- R-3m RbErO2(0001) on R-3m SmSI(0001): ML-r²SCAN+rVV10 (remark: this method failed a lab check) interface separation energy 0.2 J/m²
- HfO$_{2}$(011) (Pbca)/ScNi$_{2}$(111) (Fd$\bar{3}$m): ML-r²SCAN+rVV10 (remark: this method failed a lab check) interface separation energy 2.8 J/m²
- SrAu$_{2}$O$_{4}$(110) (I4$_{1}$/a)/Ti$_{3}$AlN(100) (Pm$\bar{3}$m): ML-r²SCAN+rVV10 (remark: this method failed a lab check) interface separation energy 5.2 J/m²
- NbTe$_{4}$(110) (P4/mcc)/Ge(110) (Fd$\bar{3}$m): ML-r²SCAN+rVV10 (remark: this method failed a lab check) interface separation energy 0.9 J/m²
- P42/mnm ZnF2(110) on P42/nmc ZrO2(100), fit 4: ML-r²SCAN+rVV10 (remark: this method failed a lab check) interface separation energy 1.2 J/m²
- RbI(100) (Fm$\bar{3}$m)/SiO$_{2}$(10$\bar{1}$0) (P3$_{2}$21): ML-r²SCAN+rVV10 (remark: this method failed a lab check) interface separation energy 0.8 J/m²
- TiSi$_{2}$(001) (Cmcm)/Al$_{2}$O$_{3}$(0001) (R$\bar{3}$c): ML-r²SCAN+rVV10 (remark: this method failed a lab check) interface separation energy 1.1 J/m²
- Ba$_{5}$Nb$_{4}$O$_{15}$(0001) (P$\bar{3}$m1)/SiO$_{2}$(110) (I$\bar{4}$2d): ML-r²SCAN+rVV10 (remark: this method failed a lab check) interface separation energy 0.7 J/m²
- W$_{2}$C(111) (Pbcn)/MoB(001) (I4$_{1}$/amd): ML-r²SCAN+rVV10 (remark: this method failed a lab check) interface separation energy 4.6 J/m²
- hexagonal MoTe₂(0001) on a rhombohedral RbLaS₂(101̄4) substrate: ML-r²SCAN+rVV10 (remark: this method failed a lab check) interface separation energy 0.3 J/m²
- Pnma HfSi(210) on Fm-3m Al(111), fit 2: ML-r²SCAN+rVV10 (remark: this method failed a lab check) interface separation energy 2.2 J/m²
- HfO$_{2}$(100) (Pca2$_{1}$)/RbCl(100) (Fm$\bar{3}$m): ML-r²SCAN+rVV10 (remark: this method failed a lab check) interface separation energy 0.5 J/m²
- HgCdTe$_{2}$(100) (P$\bar{4}$m2) [zincblende (110)]/GaN(110) (F$\bar{4}$3m): ML-r²SCAN+rVV10 (remark: this method failed a lab check) interface separation energy 0.8 J/m²
- CsO(010) (Immm)/Ga$_{2}$O$_{3}$(0001) (R$\bar{3}$c): ML-r²SCAN+rVV10 (remark: this method failed a lab check) interface separation energy 1.2 J/m²
- YSi$_{2}$(001) (I4$_{1}$/amd)/W$_{2}$B(001) (I4/mcm): ML-r²SCAN+rVV10 (remark: this method failed a lab check) interface separation energy 4.6 J/m²
- TaN(100) (Fm$\bar{3}$m)/InGaP$_{2}$(001) (P$\bar{4}$m2) [zincblende (100)]: ML-r²SCAN+rVV10 (remark: this method failed a lab check) interface separation energy 1.4 J/m²
- K$_{2}$PdCl$_{4}$(201) (P4/mmm)/ScAlO$_{3}$(100) (Pnma): ML-r²SCAN+rVV10 (remark: this method failed a lab check) interface separation energy 0.5 J/m²
- Au(111) (Fm$\bar{3}$m)/MoTe$_{2}$(0001) (P6$_{3}$/mmc), lattice match 2: ML-r²SCAN+rVV10 (remark: this method failed a lab check) interface separation energy 0.8 J/m²
- Cmcm Pd3Te2(110) on P-43m Cu3NbSe4(100): ML-r²SCAN+rVV10 (remark: this method failed a lab check) interface separation energy 0.9 J/m²
- R-3m Sb2Te3(0001) on Fm-3m NaCl(110): ML-r²SCAN+rVV10 (remark: this method failed a lab check) interface separation energy 0.2 J/m²
- SrZnF$_{4}$(101) (I4$_{1}$/a)/PdS(110) (P4$_{2}$/m): ML-r²SCAN+rVV10 (remark: this method failed a lab check) interface separation energy 0.7 J/m²
- Fm-3m Co2FeGa(100) on Pm-3m NbRh3(100): ML-r²SCAN+rVV10 (remark: this method failed a lab check) interface separation energy 5.6 J/m²
- P3121 Te(10-10) on P-3m1 ZrS2(0001): ML-r²SCAN+rVV10 (remark: this method failed a lab check) interface separation energy 0.3 J/m²
- Fm-3m Al(111) on P4/nmm BaHCl(001): ML-r²SCAN+rVV10 (remark: this method failed a lab check) interface separation energy 0.3 J/m²
- P21/m Nb2Se3(10-1) on P-6m2 NbN(10-12): ML-r²SCAN+rVV10 (remark: this method failed a lab check) interface separation energy 2.1 J/m²
- RuAl(100) (Pm$\bar{3}$m)/InGaAs$_{2}$(112) (P$\bar{4}$m2) [zincblende (110)]: ML-r²SCAN+rVV10 (remark: this method failed a lab check) interface separation energy 3.7 J/m²
- P21/m TaSe3(10-1) on I4/mcm Ta2Ni(110): ML-r²SCAN+rVV10 (remark: this method failed a lab check) interface separation energy 2.7 J/m²
- Li(110) (Im$\bar{3}$m)/Ba$_{2}$PdF$_{6}$(100) (Cmce): ML-r²SCAN+rVV10 (remark: this method failed a lab check) interface separation energy 2.2 J/m²
- CrB(010) (Cmcm)/YF$_{3}$(010) (Pnma): ML-r²SCAN+rVV10 (remark: this method failed a lab check) interface separation energy 0.8 J/m²
- TiRe(100) (Pm$\bar{3}$m)/CaF$_{2}$(110) (Fm$\bar{3}$m), lattice match 2: ML-r²SCAN+rVV10 (remark: this method failed a lab check) interface separation energy 1.0 J/m²
- Tm(0001) (P6$_{3}$/mmc)/SiC$_{2}$N$_{4}$(100) (Pn$\bar{3}$m), lattice match 2: ML-r²SCAN+rVV10 (remark: this method failed a lab check) interface separation energy 2.8 J/m²
- CdZnTe$_{2}$(001) (P$\bar{4}$m2) [zincblende (100)]/SrAgP(10$\bar{1}$0) (P6$_{3}$/mmc): ML-r²SCAN+rVV10 (remark: this method failed a lab check) interface separation energy 0.8 J/m²